Estimated by a model fitted to DFT

1. P42/mnm MgF2(110) on Fm-3m Ar(111): ML-r2SCAN+rVV10 work of interfacial separation 0.14 J/m^2
2. Pnma TiSi(110) on R-3m HgIn(01-12): ML-r2SCAN+rVV10 work of interfacial separation 1.55 J/m^2
3. Pm-3m HoMg(100) on Fm-3m HoS(100): ML-r2SCAN+rVV10 work of interfacial separation 1.71 J/m^2
4. tetragonal Zr3Te(101)/trigonal Tm2O2S(0001) junction: ML-r2SCAN+rVV10 (remark: this method failed a lab check: work of separation) work of interfacial separation 1.94 J/m^2
5. rhombohedral B13C2(0001)/rhombohedral B6O(01-12) junction: ML-r2SCAN+rVV10 (remark: this method failed a lab check: work of separation) work of interfacial separation 5.13 J/m^2
6. P6422 TaSi2(10-11) on Cmcm HfTe5(010): ML-r2SCAN+rVV10 work of interfacial separation 0.99 J/m^2
7. hexagonal WN(10-12)/orthorhombic BiF3(100) junction: ML-r2SCAN+rVV10 (remark: this method failed a lab check: work of separation) work of interfacial separation 1.97 J/m^2
8. Al(001) bonded to B-terminated YB2(0001): ML-r2SCAN+rVV10 (remark: this method has passed no lab check, and failed one on pairs that react) work of separation (WoS) 4.02 J/m^2
9. Fm-3m KF(100) on P-3m1 HfS2(0001): ML-r2SCAN+rVV10 work of interfacial separation 0.21 J/m^2
10. TiSi2(001) [Fddd]/hexagonal Ti3Al(10-10) junction: ML-r2SCAN+rVV10 work of interfacial separation 4.09 J/m^2
11. Hf(0001) bonded to NiGe(111): ML-r2SCAN+rVV10 (remark: this method has passed no lab check, and failed one on pairs that react) work of separation (WoS) 3.81 J/m^2
12. Fe(110) bonded to TiC(001): ML-r2SCAN+rVV10 (remark: this method has passed no lab check, and failed one on pairs that react) work of separation (WoS) 3.56 J/m^2
13. hexagonal C(0001)/cubic Au(100) junction: ML-r2SCAN+rVV10 work of interfacial separation 0.48 J/m^2
14. rhombohedral PtCoO2(0001)/rhombohedral Sr3P2O8(01-12) junction: ML-r2SCAN+rVV10 (remark: this method failed a lab check: work of separation) work of interfacial separation 1.6 J/m^2
15. monoclinic TaAs2(10-1)/orthorhombic PdGe(101) junction: ML-r2SCAN+rVV10 work of interfacial separation 2.17 J/m^2
16. cubic ScAl3(111)/W(100) [Pm-3n] junction: ML-r2SCAN+rVV10 work of interfacial separation 4.2 J/m^2
17. cubic InTe(100)/trigonal Ag2F(01-11) junction: ML-r2SCAN+rVV10 work of interfacial separation 0.9 J/m^2
18. I4/mcm Ta5Ge3(110) on Pnma BaI2(101): ML-r2SCAN+rVV10 (remark: this method failed a lab check: work of separation) work of interfacial separation 0.86 J/m^2
19. tetragonal Mo3B2(201)/hexagonal NiAs(10-10) junction: ML-r2SCAN+rVV10 work of interfacial separation 2.64 J/m^2
20. cubic Pt(100)/orthorhombic CaSnO3(010) junction: ML-r2SCAN+rVV10 (remark: this method failed a lab check: work of separation) work of interfacial separation 2.12 J/m^2
21. trigonal Ta2C(0001)/rhombohedral KPrS2(0001) junction: ML-r2SCAN+rVV10 (remark: this method failed a lab check: work of separation) work of interfacial separation 0.46 J/m^2
22. cubic TmN(100)/tetragonal MgH2(110) junction: ML-r2SCAN+rVV10 work of interfacial separation 0.71 J/m^2
23. orthorhombic LaRh(001)/orthorhombic SnS(100) junction: ML-r2SCAN+rVV10 (remark: this method failed a lab check: work of separation) work of interfacial separation 1.52 J/m^2
24. cubic TmMg(100)/hexagonal Ti5Si3(0001) junction: ML-r2SCAN+rVV10 work of interfacial separation 2.91 J/m^2